Properties predicted by machine learning for known or invented materials

InZn7Sr2 (No. 115) was studied in ML-DFT-r2SCAN, where its daylight through a 10 nm film equals 30.8 %.
Within ML-r²SCAN + spin-orbit coupling, calcium zirconium selenide (No. 62) is found to have a conduction spin splitting of 0.0 meV.
C12H18Br3NO2Ta2Ti (No. 2) was studied in ML-r²SCAN+rVV10 shifted to the HSE06 gap, where its Abbe number equals 13.9.
ordered RuGa0.5Al0.5 (No. 123) was studied in ML-DFT-r2SCAN, where its universal anisotropy index equals 0.088.